Estimates, from a fitted model

# ML-estimated atomic volume [Å³]; ML-estimated compression modulus [GPa]; ML-estimated characteristic Debye temperature [kelvin]
H6SN2ClO7F = 10.80 16.4 265
NiH12C4NO (P21/c) = 8.39 12.9 349
TbIrSi2 = 17.34 152 313
Ba2Ta2Cd3S10 = 24.8 39.0 215
SiSr4Cl4O4 = 19.76 58 317
Ca2AlN = 21.4 56 416
monoclinic Ba3SAl2O9 (C2/c, No. 15) = 15.74 76 359
ZrCd3Se2Cl6 = 25.9 28.0 182
K3BAs2 = 31.4 16.5 181
NH9CuC2O4Cl2 = 10.21 19.0 305
rhombohedral SiAg (R-3m, No. 166) = 17.58 91 297
Ba2InCr0.15Nb0.85Mo0.02O6.06 = 14.17 148 444
SiH10.8Cl1.2C4N2F6 = 10.58 10.7 244
orthorhombic Gd0.44Sm0.56ScO3 (Pnma, No. 62) = 12.72 172 514
H4C6IBrO = 14.60 10.4 188
SrTe2Rh2 = 22.9 69 197